formula & symmetry & case & functional & remark & result \\
\hline
RbGaS₂ & C2/c & - & ML-evGW0 & - & predicted electronic band gap 5.20 eV \\
LiTi6N7 & P-42m & - & ML-DFT (r2SCAN) & - & ΔH_f -1.78 eV atom⁻¹ \\
amorphous Sb57S24Mg19 oxide & - & - & ML-r2SCAN+rVV10 & a learned potential made the glass & elastic modulus (E) 62 GPa \\
TiGa₃ deposited on Si(111) & - & - & ML-DFT (r2SCAN) & - & γ_int 1.06 J m-2 \\
InₓAl₁₋ₓAs (x = 0.625)–MgS₁₋ₓSeₓ (x = 0.5) heterointerface (substrate: GaSb(001)) & - & - & ML-HSE06 + spin-orbit coupling & this method failed a lab check & conduction band offset of MgS₀.₅Se₀.₅ with respect to In₀.₆₂₅Al₀.₃₇₅As 0.85 eV \\
SrHgO₂ & P3₁21 & (011̄2) facet & an ML model of the study of adsorption in HSE06+D4 (starting from r2SCAN's structures) & - & hydrogen adsorption energy E_ads at the HSE06-D4 level -0.80 eV \\
Sc₂HfCu₃ & Cmmm & single Hf ↔ Cu site swap, charge: 0 & ML-DFT (r2SCAN) & - & antisite pair formation energy (nearby sites) 1.48 eV \\
Cu₂V₄O₉ & Cc & (112̄) facet & ML-r2SCAN+rVV10 & - & specific surface energy 1.01 J m-2 \\
Zn₅CN₂ & P222₁ & (021) facet & ML-DFT (r2SCAN) & - & r²SCAN adsorption energy of COOH -1.26 eV \\
Ra₄Sr₂MgZn₂N₆ & P3̄m1 & (101̄1) facet & ML-DFT (r2SCAN) & - & specific surface energy 0.49 J m-2 \\
hexagonal CdSe(101̄0)/olivine-type BeAl₂O₄(100) & - & - & ML-r2SCAN+rVV10 with HSE06 band edges & - & valence band offset of CdSe with respect to BeAl₂O₄ 1.87 eV \\
Cs8AlO4 & Ibam & (141) surface & ML-DFT (r2SCAN) & - & electron work function 1.88 eV \\